ML-r2SCAN predicts that intermetallic Hf$_3$MnNi$_4$ [Pmmm, no. 47] has a modulus of rigidity of 46 GPa.

ML-HSE06 + spin-orbit coupling predicts that the interface of Al$_{0.5625}$Ga$_{0.4375}$As$_{0.1875}$Sb$_{0.8125}$ with InAlSb (In fraction 0.4375), strained to AlSb (001) (remark: this method failed a lab check) has a valence band discontinuity ΔE$_v$ (positive if higher in the first layer) of -0.1 eV.